Machine-learning estimates, not calculations

At the ML-predicted r2SCAN+rVV10 level, HoHg(100) on top of BiOI(001) (remark: this method failed a lab check: work of separation) shows a work of separation per unit area of 1.47 J/m^2.
At the ML-predicted r2SCAN+rVV10 level, Cu3Ge(001) on top of Rh(100) shows a work of separation per unit area of 4.15 J/m^2.
At the ML-predicted r2SCAN+rVV10 level, Fm-3m ZrO2(111) on Cmcm CaSO4(100) shows a work of separation per unit area of 0.85 J/m^2.
According to ML-predicted r2SCAN+rVV10, Rb2O(111) on top of GaAs(110) has a work of separation per unit area of 0.35 J/m^2.
According to ML-predicted r2SCAN+rVV10, V2AlC(0001) on top of InAs(110) (remark: this method failed a lab check: work of separation) has a work of separation per unit area of 2.79 J/m^2.
According to ML-predicted r2SCAN+rVV10, Bi3Se4(0001) on top of Ni2Si(101) has a work of separation per unit area of 1.63 J/m^2.
According to ML-predicted r2SCAN+rVV10, CrO2(101) on top of Nb5N6(0001) has a work of separation per unit area of 3.49 J/m^2.
At the ML-predicted r2SCAN+rVV10 level, TiRe(111) on top of TiGe2(010) shows a work of separation per unit area of 4.59 J/m^2.
According to ML-predicted r2SCAN+rVV10, Immm Ti3B4(001) on P63mc AlN(11-20) (remark: this method failed a lab check: work of separation) has a work of separation per unit area of 2.04 J/m^2.
At the ML-predicted r2SCAN+rVV10 level, MnPt(001) on top of ZrW2(100) shows a work of separation per unit area of 4.9 J/m^2.
According to ML-predicted r2SCAN+rVV10, WSi2(001) on top of cubic GaN(110) (remark: this method failed a lab check: work of separation) has a work of separation per unit area of 3.17 J/m^2.
At the ML-predicted r2SCAN+rVV10 level, Pm-3m TbZn(100) on Pnma TiSi(110) shows a work of separation per unit area of 3.01 J/m^2.
According to ML-predicted r2SCAN+rVV10, rhombohedral InSe(0001) on top of CdGeAs2(110) has a work of separation per unit area of 0.21 J/m^2.
According to ML-predicted r2SCAN+rVV10, YNi2(111) on top of Mo2N(001) has a work of separation per unit area of 2.99 J/m^2.
At the ML-predicted r2SCAN+rVV10 level, Cu(100) on top of Pb2ZrTiO6(110) [perovskite (100)] (remark: this method failed a lab check: work of separation) shows a work of separation per unit area of 1.41 J/m^2.
According to ML-predicted r2SCAN+rVV10, NbAs(001) on top of PrScO3(101) (remark: this method failed a lab check: work of separation) has a work of separation per unit area of 1.87 J/m^2.
At the ML-predicted r2SCAN+rVV10 level, YCu5(10-10) on top of Rh2O3(100) (remark: this method failed a lab check: work of separation) shows a work of separation per unit area of 3.94 J/m^2.
At the ML-predicted r2SCAN+rVV10 level, Ni3Ge(111) on top of SrMg2Bi2(10-11) (remark: this method failed a lab check: work of separation) shows a work of separation per unit area of 1.46 J/m^2.
At the ML-predicted r2SCAN+rVV10 level, P63/mmc Mg(0001) on P-62m Pd2Si(10-10) shows a work of separation per unit area of 2.46 J/m^2.
According to ML-predicted r2SCAN+rVV10, P63/mmc Re(0001) on Fm-3m TaN(100) has a work of separation per unit area of 3.97 J/m^2.
At the ML-predicted r2SCAN+rVV10 level, P63/mmc ZrNi3(0001) on Fm-3m Ir(111) shows a work of separation per unit area of 5.59 J/m^2.
At the ML-predicted r2SCAN+rVV10 level, Co2MnSi(110) on top of MgAl2O4(100) (remark: this method failed a lab check: work of separation) shows a work of separation per unit area of 1.54 J/m^2.
According to ML-predicted r2SCAN+rVV10, Fe(110) on top of CaTi2O4(010) has a work of separation per unit area of 2.86 J/m^2.
At the ML-predicted r2SCAN+rVV10 level, LaPd3(111) on top of Ba4Ta2O9(0001) (remark: this method failed a lab check: work of separation) shows a work of separation per unit area of 1.14 J/m^2.
According to ML-predicted r2SCAN+rVV10, TiO2(100) (P42/mnm) on top of CrN(100) has a work of separation per unit area of 1.67 J/m^2.
According to ML-predicted r2SCAN+rVV10, LiTl(110) on top of NdGa2(10-11) has a work of separation per unit area of 1.48 J/m^2.
According to ML-predicted r2SCAN+rVV10, P63/mmc Ta2GaC(0001) on R-3 SbI3(01-12) (remark: this method failed a lab check: work of separation) has a work of separation per unit area of 2.06 J/m^2.
According to ML-predicted r2SCAN+rVV10, Hf5Te4(110) on top of GdGaO3(001) (remark: this method failed a lab check: work of separation) has a work of separation per unit area of 1.27 J/m^2.
According to ML-predicted r2SCAN+rVV10, PdCoO2(0001) on top of PdSi(011) has a work of separation per unit area of 4.3 J/m^2.
At the ML-predicted r2SCAN+rVV10 level, IrO2(101) on top of HfH2(101) shows a work of separation per unit area of 4.39 J/m^2.
At the ML-predicted r2SCAN+rVV10 level, Ce(111) on MgGa2O4(001) (spinel structure) (remark: this method failed a lab check: a work of adhesion's change between two substrates) shows an interface separation energy of 1.56 J/m^2.
According to ML-predicted r2SCAN+rVV10, P63/mcm Zr5Al3C(10-10) on P63/mmc Ta2GaC(0001) has a work of separation per unit area of 4.34 J/m^2.